A fitted model's guesses for real and hypothetical materials (not calculations).

Hf8Te7Se32S (C2/m)
functional: ML-HSE06 hybrid DFT
estimated band gap: 0.89 eV

Ba7BiOs16O48 (P31m)
functional: ML-r2SCAN meta-GGA
bulk modulus: 89 GPa

interface of CaSnO₃ with YInO₃ on SrTiO₃(001)
functional: an ML model of a dielectric-dependent hybrid with spin–orbit coupling
remark: this method failed a lab check
electron barrier from the first layer into the second: 0.77 eV

AgRhO₂ (silver rhodium oxide) (P6₃/mmc)
functional: ML-r2SCAN meta-GGA
bulk modulus: 173 GPa